Surrogate-model predictions

ML-predicted HSE06 run on monoclinic HfO2, complex of a molybdenum atom occupying a hafnium site and a carbon interstitial (remark: shallow levels aren't counted) finished: thermodynamic +1/0 level above the valence band = 3.11 eV
surrogate HSE06 run on 4H-SiC, O on the C sublattice directly beside Au on the Si sublattice (remark: shallow levels aren't counted) finished: 0/-1 thermodynamic level below the CBM = 1.27 eV